Neural-network predictions for known or invented materials:

amorphous Si63Ni30Mg7 oxide
functional: ML-r²SCAN with HSE06's shift
remark: a learned potential made the glass; this method failed a lab check
predicted Tauc band gap: 5.16 eV

amorphous Al45Ta27Se16Te12 oxide
functional: ML-r²SCAN with HSE06's shift
remark: a learned potential made the glass; this method failed a lab check
predicted Tauc band gap: 4.50 eV

amorphous Sc23S58Te19
functional: ML-r²SCAN with HSE06's shift
remark: a learned potential made the glass; this method failed a lab check
predicted Tauc band gap: 1.50 eV

melt-quenched amorphous Se63As30Mg7
functional: ML-r²SCAN with HSE06's shift
remark: a learned potential made the glass; this method failed a lab check
predicted Tauc band gap: 1.66 eV